# Output of a DFT surrogate for possibly hypothetical materials (not calculations)

Calculations on Sc2Fe4O9 (space group P-3c1, #165) with ML-r2SCAN yield a bulk modulus of 201 GPa.